Formula; Symmetry; System; Method; Remark; Result
nickel boride (Ni6B); C2/c; -; ML-r2SCAN meta-GGA; -; electrical resistivity at 300 K 14 μΩ-cm
interface of GaAs0.6875Sb0.3125 with Zn0.9375Mg0.0625S0.125Se0.875, coherently strained to (001)-oriented AlP0.75Sb0.25; -; -; ML-HSE06 + SOC; this method failed a lab check; ΔEc (Zn0.9375Mg0.0625S0.125Se0.875 relative to GaAs0.6875Sb0.3125) 0.0 eV
tetragonal AgTcO4(001) with a rhombohedral Bi(01-12) overlayer; -; -; ML-r2SCAN+rVV10; this method failed a lab check; work of separation per unit area 0.5 J/m²
monolayer WSi2N4 on Re(10-10); -; -; ML-r2SCAN+rVV10 with HSE06 band edges; this method failed a lab check; φBn 0.8 eV
Fe2WO6; P42/mnm; (100) surface, from the bulk band edges; ML-r2SCAN+U; -; ionization energy 8.1 eV
cesium cerium uranium telluride (Cs2CeUTe6); Fm-3m; -; ML-HSE06 hybrid DFT; -; predicted Eg 0.3 eV
calcium palladium antimonide (Ca3Pd4Sb8); Pbam; -; ML-r2SCAN+rVV10; -; bulk modulus B 69 GPa
Sc4AgIn3; P4/mmm; (214) surface; ML-r2SCAN meta-GGA; -; work function φ 3.8 eV